Machine-learning estimates, not calculations

According to surrogate hybrid DFT (HSE06), a defect pair of an arsenic atom occupying an aluminum lattice site and a boron atom occupying an aluminum lattice site in α-aluminum(III) oxide (remark: shallow levels aren't counted) has a (+2/+3) CTL above the VBM of 0.02 eV.
At the estimated hybrid DFT (HSE06) level, a defect pair of a hafnium atom occupying a zirconium lattice site and a tungsten atom occupying a zirconium lattice site in monoclinic zirconium(IV) oxide (remark: shallow levels aren't counted) shows a (0/+1) CTL above the VBM of 3.51 eV.